Neural-network predictions for materials that may not exist (not calculations)

Q: What does ML-r²SCAN, averaged at 300 K, over all directions give for Al2CaSiSb4 in I-42m?
A: The mean hole mass is 0.4 mₑ.

Task: estimate the ML-r2SCAN result for ZrMgBaO4 in I-4.
Answer: electronic permittivity by r2SCAN 3.1

Q: What does ML-HSE06 give for GaAl2Hf3B3O15 in P-1?
A: The estimated band gap is 6.6 eV.

Q: What does ML-r2SCAN give for the HfSiO4–Ti3Fe interface (remark: a learned potential made the glass)?
A: The unrelaxed work of separation is 2.9 J/m².

Task: estimate the ML-r2SCAN result for a (001) slab of Sn2CuO3 in Pm.
Answer: surface energy 0.3 J/m2

Task: estimate the ML-r2SCAN result for ThLi2Rb2O4 in P6_3/mmc.
Answer: hole mass 3 m_e

Task: estimate the ML-r2SCAN result for the ZrO2–BiTa interface, with 2 O/nm² at the interface (remark: a learned potential made the glass; this method failed a lab check).
Answer: effective work function 4.2 eV

Q: What does ML-r²SCAN with HSE06 band edges give for antisite Hf on the Ti sublattice in Sn7MnTi4Hf4O24 in P1 (growth conditions giving the lowest defect formation energy) (remark: further charges may be stable)?
A: The formation energy with Fermi level in mid gap is -0.1 eV.

Q: What does ML-HSE06 give for AmNaS2 in Cm?
A: The estimated band gap is 1.3 eV.

Q: What does ML-r²SCAN+rVV10 give for a (101) slab of POBrF2 in Pnma?
A: The ionization energy is 8.0 eV.

Task: estimate the ML-r2SCAN result for VZnF5 in C2/c.
Answer: mean electron effective mass 17 m_e

Task: estimate the ML-r²SCAN+rVV10 result for R-3m Pt3Te4(0001) on Fd-3m Si(100) (remark: this method failed a lab check).
Answer: work of separation 1.2 J/m²

Task: estimate the ML-r²SCAN+rVV10 result for a (010) slab of PdSr3Se2 in Immm (from the bulk band edges).
Answer: ionization energy 3.9 eV

Q: What does ML-r2SCAN give for Zr3Al6Fe in Cmmm?
A: The shear modulus is 76 GPa.

Q: What does ML-HSE06 give for Mn2PbAgCl8 in Pbam?
A: The estimated band gap is 0.1 eV.

Q: What does ML-r2SCAN give for AuPt10CuSc8 in I-4?
A: The shear modulus is 43 GPa.

Q: What does ML-r2SCAN give for SnCoTi4P in P-1?
A: The shear modulus is 65 GPa.

Task: estimate the ML-HSE06 with spin–orbit coupling result for an AlGaAs (Al fraction 0.375)/AlGaAs (Al fraction 0.6875) heterostructure, coherently strained to (001)-oriented GaAs0.625P0.375 (remark: this method failed a lab check).
Answer: electron barrier from the first layer into the second -0.2 eV

Q: What does ML-DD-RSH-CAM give for Mo on Hf's site in BaHf(PO4)2 in C2/m (remark: further charges may be stable)?
A: The transition level above valence band (0/-1) is 5.3 eV.

Task: estimate the ML-r2SCAN result for RhMoTi3 in I4mm.
Answer: shear modulus 61 GPa

Task: estimate the ML-r²SCAN+rVV10 result for a neutral vacant Ag site in AgCs2P in Cmcm (at the Ag-rich extreme).
Answer: formation energy 1.3 eV

Q: What does ML-r²SCAN+rVV10 on a learned potential's paths give for Ag_i diffusion in HfMgAg2Te4 in I-42m (ion charge: 1, path: the easiest)?
A: The migration barrier is 0.2 eV.

Task: estimate the ML-HSE06 result for the (010) surface of PtGeO3 in Pbcn (from the bulk band edges).
Answer: ionization energy 6.7 eV

Q: What does ML-r2SCAN give for a neutral Cu vacancy in Rh3Cu7 in C2/m (Cu-rich)?
A: The formation energy is 1.3 eV.